Estimates, from a fitted model

# ML-estimated thermionic work function [electron-volts]; ML-estimated polycrystalline bulk modulus [GPa]; ML-estimated melting point [K]; ML-estimated Debye temperature [kelvin]; ML-estimated shear modulus [GPa]
lanthanum calcium boride La₀.₁₈Ca₀.₈₂B₆ is 2.68 170 2700 859 100
P₀.₉₇Sb₀.₀₃ is 4.51 25 830 310 21
BaO6 is 4.87 24 610 221 10
Sn₅Hg₄Cs₅H₄S₁₇N (space group I-4m2) is 4.81 22 790 155 10
zinc palladium oxide ZnPdO₂ is 5.32 150 1600 384 53
sodium iron phosphide NaFe₂P₂ is 2.51 63 1400 384 45
ZrSiO₂ is 3.96 140 1800 515 73
cadmium iodide CdI is 4.67 20 690 123 9
Ga₁.₉₃Si₀.₀₇O₃ (space group C2/m) is 3.82 190 2000 561 79
H₄IC₂S₂N₃ is 5.09 9 440 191 5.2
cesium indium chloride Cs₃InCl₆ is 4.01 14 900 132 6.2
Cs2Se (space group Pnma) is 2.34 14 900 113 5.8
Ge₀.₉₉₅₈Se₀.₀₀₄₂ is 4.70 71 990 354 48
N₀.₉₁₆Cs₀.₇₅B₁.₂₅ is 2.53 28 1100 213 13
tantalum chromium sulfide TaCrS₄ is 5.27 48 1500 273 32
La4O3Cl6 is 4.36 58 1500 275 28
barium strontium titanium oxide Ba₀.₅₂Sr₀.₄₈TiO₃ is 4.32 140 2000 463 90
Lu0.05Hf0.95 is 3.94 110 2300 235 52
GaAsTeSe2 is 5.24 26 800 183 14
CaZnC is 2.71 80 1500 446 55
lanthanum magnesium boride La₀.₃₃Mg₀.₆₇B₆ is 3.45 180 2400 986 160
CuPdO2 (space group R-3m) is 5.70 160 1500 343 44
CH₆OSnCl₃ is 4.82 10 340 192 5.3